Properties predicted by machine learning for possibly hypothetical materials:

| Crystal | Functional | Result |
|---|---|---|
| Pm-3m SrTiO3(100)/C2/m BiSe2(10-1) | ML-r²SCAN+rVV10 with HSE06 band edges | ΔE_v (SrTiO3 relative to BiSe2) -2.0 eV |
| I41/a SrWO4(001) on Fd-3m C(100) | ML-r²SCAN+rVV10 with HSE06 band edges | ΔE_v (SrWO4 relative to C) -3.3 eV |
| R-3c AlF3(0001) on P4/mmm Ca3BN3(110) | ML-r²SCAN+rVV10 with HSE06 band edges | ΔE_v (AlF3 relative to Ca3BN3) -7.2 eV |
| Fd-3m ZnAl2S4(100)/P6_3/mmc WS2(0001) | ML-r²SCAN+rVV10 with HSE06 band edges | ΔE_v (ZnAl2S4 relative to WS2) -2.3 eV |